Approximate values: calculated results with some random noise added.

Entry for a pair made of substitutional Y on the La site and substitutional N on the O site in hexagonal La2O3 (remark: the host may rearrange around N_O–Y_La(+3); the host may rearrange around N_O(+3); N_O(+3) may not be converged): approximate r2SCAN association energy (N_O³⁺ + Y_La⁰ ⇌ (N_O-Y_La)³⁺, energy released on pairing) = about 0.65 eV.
Based on approximate HSE06, the association energy (As_C⁰ + Sn_C⁰ ⇌ (As_C-Sn_C)⁰, energy released on pairing) for a pair made of substitutional Sn and substitutional As in cubic diamond (C) (remark: As_C–Sn_C(0) may not be converged) is estimated at -2.26 eV.
Next is a pair made of substitutional Si and substitutional In in Ge, where approximate HSE06 puts the association energy (Fermi energy at the conduction band edge, energy released on pairing) at about 0.12 eV.
The approximate PBE0 data give the association energy (Ge_Al¹⁺ + Ti_Al¹⁺ ⇌ (Ge_Al-Ti_Al)²⁺, energy released on pairing) for Ge on Al's site next to Ti on Al's site in wurtzite AlN (P63mc) as -0.95 eV.
System: a pair made of substitutional Fe on the Ga site and substitutional Cd on the Ga site in GaN; functional: approximate r2SCAN; association energy (Cd_Ga¹⁺ + Fe_Ga⁰ ⇌ (Cd_Ga-Fe_Ga)¹⁺, energy released on pairing): 0.9 eV.
For a system consisting of a pair made of substitutional S on the O site and substitutional Mg on the Zn site in ZnO (remark: the host may rearrange around S_O(+2)), the approximate HSE06 association energy (Fermi energy at the valence band edge, energy released on pairing) is about -0.44 eV.
The association energy (Fermi energy at mid-gap, energy released on pairing) for a pair made of substitutional Ti on the Zr site and substitutional Sr on the Zr site in monoclinic ZrO2, according to approximate HSE06, is 0.80 eV.
In approximate r2SCAN, the association energy (N_O¹⁺ + Na_Mg¹⁻ ⇌ (N_O-Na_Mg)⁰, energy released on pairing) associated with a pair made of substitutional Na on the Mg site and substitutional N on the O site in MgO is 0.7 eV.
The value we adopt for the approximate HSE06 association energy (Zn_Ga¹⁻ + Va_Ga²⁻ ⇌ (Zn_Ga-Va_Ga)³⁻, energy released on pairing) of a pair made of a vacant Ga site and substitutional Zn on the Ga site in GaSb is about -0.2 eV.
For reference, the approximate r2SCAN association energy (F_O¹⁺ + H_i¹⁺ ⇌ (F_O-H_i)²⁺, energy released on pairing) for F on O's site next to interstitial H in wurtzite ZnO (P63mc) (remark: F_O–H_i(+2) is lower with its parts further apart) is about -0.60 eV.
For the association energy (Mg_Ga¹⁻ + O_P¹⁺ ⇌ (Mg_Ga-O_P)⁰, energy released on pairing) for a pair made of substitutional O on the P site and substitutional Mg on the Ga site in GaP, the approximate r2SCAN value is 1.44 eV.
The approximate HSE06 functional places the association energy (Fermi energy at the conduction band edge, energy released on pairing) for a pair made of a vacant O site and substitutional La on the Hf site in zircon-type HfSiO4 (remark: some electrons of v_O(-3) may be the host's own) at -1.32 eV.
Next is an oxygen divacancy in zircon-type HfSiO4, where approximate r2SCAN puts the association energy (Va_O⁰ + Va_O²⁺ ⇌ (Va_O-Va_O)²⁺, energy released on pairing) at 1.40 eV.
Checked the approximate r2SCAN association energy (B_Si¹⁻ + Mg_Si²⁻ ⇌ (B_Si-Mg_Si)³⁻, energy released on pairing) for a pair made of substitutional Mg on the Si site and substitutional B on the Si site in low quartz (SiO2) (remark: B_Si–Mg_Si(-3) may not be converged) and got about -2.16 eV.
